Estimated by a model fitted to DFT

| compound | case | theory | binding energy for all-neutral constituents [eV] |
|---|---|---|---|
| hafnon (HfSiO4) | As atom occupying an O site paired with a Cd_Si substitution | ML-estimated HSE06 | 4.34 |